Estimated by a model fitted to DFT

Compound & Method & Remark & Ideal work of separation (W_sep) [J m-2] \\
\hline
orthorhombic InOF(100) with a MgCu2-type YNi₂(111) overlayer & ML-r2SCAN+rVV10 & this method failed a lab check: work of separation & 3.42 \\
cubic ThN(100) with a hexagonal YB₂(101̄1) overlayer & ML-r2SCAN+rVV10 & - & 1.72 \\
Fd-3m LaRh2(100) on Fm-3m ZrC(100) & ML-r2SCAN+rVV10 & - & 2.49 \\
Fm-3m Pd(100) on I41/a BaMoO4(101) & ML-r2SCAN+rVV10 & this method failed a lab check: work of separation & 0.74 \\